Machine-learning estimates, not calculations

We ran surrogate r2SCAN+rVV10 on Sn(101)/fcc Co(100) and found that its work of separation is 2.92 J/m².

When Al-terminated 211 MAX-structured Nb2AlC(0001) covered by CuPd(110) is calculated with surrogate r2SCAN+rVV10 (remark: this method has passed no lab check, and failed one on pairs that react), the work of separation is 4.25 J/m².

When Sn(110)/Cr2AlC(10-10) is calculated with surrogate r2SCAN+rVV10, the work of separation is 1.79 J/m².

We ran surrogate r2SCAN+rVV10 on VN(100)/AgCoO2(0001) (remark: this method failed a lab check: work of separation) and found that its work of separation is 1.4 J/m².

We ran surrogate r2SCAN+rVV10 on TiAl3(101)/SrBi2O4(100) (remark: this method failed a lab check: work of separation) and found that its work of separation is 1.05 J/m².

We ran surrogate r2SCAN+rVV10 on Pnma ZrPtGe(101) on Fm-3m Cu(100) and found that its work of separation is 3.1 J/m².

When Pt2Si(101)/PrMg2(111) is calculated with surrogate r2SCAN+rVV10, the work of separation is 3.18 J/m².

We ran surrogate r2SCAN+rVV10 on Mo5Si3(110)/SmRh(110) and found that its work of separation is 3.4 J/m².

We ran surrogate r2SCAN+rVV10 on YMg(100)/hexagonal NbN(10-10) and found that its work of separation is 3 J/m².

When Er(0001)/Yb(110) is calculated with surrogate r2SCAN+rVV10, the work of separation is 1.87 J/m².

We ran surrogate r2SCAN+rVV10 on monoclinic Al2O3(100)/InGaO3(11-20) and found that its work of separation is 1.23 J/m².

When ScRh3(110)/GaP(110) is calculated with surrogate r2SCAN+rVV10 (remark: this method failed a lab check: work of separation), the work of separation is 3.35 J/m².

When RbTbS2(10-14)/KCl(110) is calculated with surrogate r2SCAN+rVV10, the work of separation is 0.37 J/m².

When Pm-3n Mo3Si(111) on P63/mmc BN(0001) is calculated with surrogate r2SCAN+rVV10 (remark: this method failed a lab check: work of separation), the work of separation is 0.87 J/m².

We ran surrogate r2SCAN+rVV10 on δ-NbN(100)/RuO2(100) and found that its work of separation is 3.38 J/m².

We ran surrogate r2SCAN+rVV10 on Mo2N(001)/LaSeF(10-10) (remark: this method failed a lab check: work of separation) and found that its work of separation is 0.85 J/m².

When SrSn(001)/ScAl3(110) is calculated with surrogate r2SCAN+rVV10, the work of separation is 1.38 J/m².

When PtCoO2(0001)/LiOH(001) is calculated with surrogate r2SCAN+rVV10 (remark: this method failed a lab check: work of separation), the work of separation is 1.22 J/m².

We ran surrogate r2SCAN+rVV10 on Pnma Ni2Si(101) on Fd-3m Si(110) (remark: this method failed a lab check: work of separation) and found that its work of separation is 3.22 J/m².

We ran surrogate r2SCAN+rVV10 on SrRuO3(010)/Ir3Ge7(100) and found that its work of separation is 1.73 J/m².

We ran surrogate r2SCAN+rVV10 on Rh(100)/VRh3(111) and found that its work of separation is 5.05 J/m².

When anti-rutile-structured Ti2N(110) covered by Al(001) is calculated with surrogate r2SCAN+rVV10 (remark: this method has passed no lab check, and failed one on pairs that react), the work of separation is 3.15 J/m².

When CuPd(110) on Li2O(110) (antifluorite structure) is calculated with surrogate r2SCAN+rVV10 (remark: this method failed a lab check: a work of adhesion's change between two substrates), the work of separation is 1.37 J/m².

We ran surrogate r2SCAN+rVV10 on BaPd(010)/PrHg(100) and found that its work of separation is 1.19 J/m².

We ran surrogate r2SCAN+rVV10 on V(110)/monoclinic Ga2O3(100) (remark: this method failed a lab check: work of separation) and found that its work of separation is 2.71 J/m².

When Pm-3m Ti3AlN(110) on F-43m GaAs(110) is calculated with surrogate r2SCAN+rVV10 (remark: this method failed a lab check: work of separation), the work of separation is 3.33 J/m².

When C2/c Cu6Sn5(001) on P63mc CdSe(10-10) is calculated with surrogate r2SCAN+rVV10 (remark: this method failed a lab check: work of separation), the work of separation is 0.8 J/m².

When P42/mnm CrO2(110) on P-3m1 CaCd2As2(0001) is calculated with surrogate r2SCAN+rVV10 (remark: this method failed a lab check: work of separation), the work of separation is 1.09 J/m².

We ran surrogate r2SCAN+rVV10 on Pm-3n W(100) on P-3m1 CaMg2N2(10-11) (remark: this method failed a lab check: work of separation) and found that its work of separation is 2.54 J/m².

We ran surrogate r2SCAN+rVV10 on Ta2O5(100)/BeO(0001)A and found that its work of separation is 1.71 J/m².

We ran surrogate r2SCAN+rVV10 on Ni3Sn4(100)/AcOBr(001) (remark: this method failed a lab check: work of separation) and found that its work of separation is 0.44 J/m².

We ran surrogate r2SCAN+rVV10 on WN(10-12)/Sb2Se3(100) (remark: this method failed a lab check: work of separation) and found that its work of separation is 2.4 J/m².